amorphous Mo96Al4 oxynitride with 36% N by ML-r²SCAN with HSE06's shift (remark: a learned potential made the glass; this method failed a lab check) → estimated optical band gap (Tauc) 3.03 eV
strontium indium nitride (Sr₂In₃N₂) (space group P2/m) by ML-DFT (r2SCAN) → estimated band gap 0.00 eV